TeO3 (P63/m); ML-GW (G0W0 from r²SCAN); predicted bandgap 4.5 eV
AlSiAs (R3m); ML-HSE; predicted bandgap 1.6 eV
Ag5AlS4 (P21); ML-HSE; predicted bandgap 1.6 eV
Rb2AgBrF8 (Immm); ML-HSE; predicted bandgap 3.4 eV
Sr5V3O13 (P-6); ML-HSE; predicted bandgap 3.8 eV
Sn36F26N8 (P4/n); ML-HSE; predicted bandgap 0.0 eV
Cs2CoSi2RhSe4S4 (P21); ML-HSE; predicted bandgap 2.0 eV
Be2Tl2CuRh4O7 (P212121); ML-HSE; predicted bandgap 1.3 eV
Yb3Ni7B2 (P63/mmc); ML-HSE; predicted bandgap 0.0 eV
Bi4SeS2 (R-3m); ML-HSE; predicted bandgap 0.0 eV
K2Na2BeCuF8 (Cmcm); ML-HSE; predicted bandgap 4.8 eV
FrAuSe2 (P4/mbm); ML-HSE; predicted bandgap 1.7 eV
C15H17Al3Mo2S (P-1); ML-HSE; predicted bandgap 2.0 eV
K2AgSb (Cmcm); ML-HSE; predicted bandgap 1.8 eV
Li4FeCu4O6 (P21/c); ML-GW (G0W0 from r²SCAN); predicted bandgap 1.6 eV
Ba2RaGe3P6 (P1); an ML model of an optimally tuned hybrid with spin-orbit coupling; predicted bandgap 1.5 eV
FeAg6C2 (C2/m); ML-HSE; predicted bandgap 0.0 eV
Cd17Br32 (R-3m); ML-HSE; predicted bandgap 2.1 eV
LiCuAl2S4 (Pmn21); ML-HSE; predicted bandgap 3.6 eV
PoSbAsO6 (C2/m); ML-HSE; predicted bandgap 2.7 eV
Cs2MgNpS4 (P2/m); ML-HSE; predicted bandgap 2.3 eV
Cs5Y10PoC4I20 (C2/m); ML-DD-r²SCANH with spin-orbit coupling; predicted bandgap 1.4 eV
Zn3O2S (P42/nnm); ML-HSE; predicted bandgap 2.2 eV
Y4Zr3O12 (P-1); ML-HSE; predicted bandgap 5.9 eV
Na2CsAlH6 (Fm-3m); ML-GW (G0W0 from r²SCAN); predicted bandgap 4.8 eV
Lu3AsSe3 (I4132); ML-HSE; predicted bandgap 1.1 eV
TaGa2Si3N7 (P2/c); ML-HSE; predicted bandgap 1.2 eV
Ca3GeO4 (C2/m); ML-HSE; predicted bandgap 3.2 eV
Rb2In2P3 (C2/m); ML-HSE; predicted bandgap 1.2 eV
CoGeS3 (Cc); ML-GW (G0W0 from r²SCAN); predicted bandgap 1.8 eV
bismuth orthosilicate (Bi4Si3O12) (I-43d); ML-HSE; predicted bandgap 5.3 eV
InSi2Tc2BiAs2 (C2/m); ML-HSE; predicted bandgap 0.2 eV